Machine-learning estimates, not calculations

## Pm-3m MgPd(111) on P4/mmm NbIr(101)
surrogate r²SCAN+rVV10 results
work of separation (WoS): 3.26 J m⁻²

## hexagonal Ta3AlC2(0001)/rhombohedral KNdTe2(0001)
surrogate r²SCAN+rVV10 results
remark: this method failed a lab check: work of separation
work of separation (WoS): 0.46 J m⁻²

## Os(0001)/LiF(110) stack
surrogate r²SCAN+rVV10 results
remark: this method failed a lab check: a work of adhesion's change between two substrates
interfacial cleavage energy: 0.7 J m⁻²

## orthorhombic RuB2(110)/orthorhombic La2TiO5(100)
surrogate r²SCAN+rVV10 results
remark: this method failed a lab check: work of separation
work of separation (WoS): 2.08 J m⁻²

## tetragonal Ni2B(110)/hexagonal TiSe(10-10)
surrogate r²SCAN+rVV10 results
work of separation (WoS): 2.64 J m⁻²

## tetragonal MnIr(110)/rhombohedral RbTmS2(10-11)
surrogate r²SCAN+rVV10 results
remark: this method failed a lab check: work of separation
work of separation (WoS): 1.23 J m⁻²

## tetragonal TiAl3(112)/tetragonal Na2HgO2(001)
surrogate r²SCAN+rVV10 results
remark: this method failed a lab check: work of separation
work of separation (WoS): 0.93 J m⁻²

## γ′-Cu3Al(001)/D03 LaMg3(100)
surrogate r²SCAN+rVV10 results
work of separation (WoS): 2.18 J m⁻²

## tetragonal MgH2(100)/cubic SrTiO3(100)
surrogate r²SCAN+rVV10 results
work of separation (WoS): 0.9 J m⁻²

## Fm-3m ZrN(100) on I4/mmm MoSi2(110)
surrogate r²SCAN+rVV10 results
work of separation (WoS): 2.41 J m⁻²

## Fm-3m Pt(110) on P-421m AgYTe2(001)
surrogate r²SCAN+rVV10 results
remark: this method failed a lab check: work of separation
work of separation (WoS): 2.3 J m⁻²

## Pm-3m TmAu(100) on Pmc21 ScAlN2(010) [wurtzite (10-10)]
surrogate r²SCAN+rVV10 results
remark: this method failed a lab check: work of separation
work of separation (WoS): 2.17 J m⁻²